Estimates from a network trained on simulations for materials that may not exist.

Crystal & Space group & Functional & Remark & Result \\
\hline
Cs$_{3}$NdO$_{6}$Sb$_{2}$ & P-3m1 & ML-DFT (r2SCAN) & 4f levels left out & estimated band-gap energy 3.27 eV \\
Al$_{6}$B$_{8}$Hf$_{3}$ & Pbam & ML-DFT (r2SCAN) & - & ρ(300 K) 23.3 uOhm cm \\
amorphous La33Zr33Bi20Cr14 oxide & - & ML-r2SCAN+rVV10 & a learned potential made the glass & formation energy -3.10 eV atom⁻¹ \\
CaCd$_{4}$Se$_{5}$ & R3m & ML-r2SCAN+rVV10 & - & formation energy -0.97 eV atom⁻¹ \\